| Compound | Space group | Case | Functional | Remark | Result |
|---|---|---|---|---|---|
| NaUN2 | Fmm2 | - | ML-r2SCAN | without LO-TO splitting | highest zone-center phonon 566 cm⁻¹ |
| junction between CdS$_{0.3125}$Se$_{0.6875}$ and InAs$_{0.1875}$P$_{0.8125}$, coherently strained to (001)-oriented InP | - | - | ML-HSE06 with spin–orbit coupling | this method failed a lab check | electron barrier from the first layer into the second 0.21 eV |
| orthorhombic ScAlSe3 | #40 | scandium–aluminum anti-site defect pair, charge: 0 | ML-r2SCAN | - | energy to exchange two nearby atoms 1.04 eV |
| TiNpNa$_{2}$KO$_{6}$ | Fmmm | 300 K | ML-r2SCAN | - | isotopically pure lattice thermal conductivity 2.56 W/(m K) |
| PtGe/AlP(110) | - | - | ML-r2SCAN | - | interface energy 0.70 J/m² |
| Ti$_{3}$Nb$_{12}$Si$_{5}$ (titanium niobium silicide) | C2/m | - | ML-r2SCAN | - | mean linear thermal expansion at 300 K 6.8 ppm/K |
| AuSn$_{2}$CuCs$_{4}$Se$_{7}$ | C2/c | - | ML-r2SCAN+rVV10 | - | hole mass 4.9 m_e |
| amorphous SiO$_{2}$/HfO$_{2}$ with a mixed-oxide dipole layer (75% Cs, 25% Dy) | - | - | ML-r2SCAN | a learned potential made the glass; this method failed a lab check; the HfO2 is largely crystalline | threshold shift -1.769 V |
| Mg$_{5}$Al$_{21}$Ni$_{6}$Pd$_{6}$ intermetallic | P2$_{1}$/m | - | ML-r2SCAN | - | bulk modulus 114 GPa |
| HgSi$_{2}$O$_{5}$ | P2$_{1}$/c | - | ML-HSE06 | - | estimated band gap 4.21 eV |
| junction between In$_{0.6875}$Al$_{0.3125}$P and Al$_{0.75}$Ga$_{0.25}$As$_{0.25}$Sb$_{0.75}$, coherently strained to (001)-oriented InP | - | - | ML-HSE06 with spin–orbit coupling | this method failed a lab check | electron barrier from the first layer into the second 0.26 eV |
| Fm-3m Cu(110) on Fm-3m SrS(100) | - | - | ML-r2SCAN+rVV10 with HSE06 band edges | this method failed a lab check | electron barrier 0.76 eV |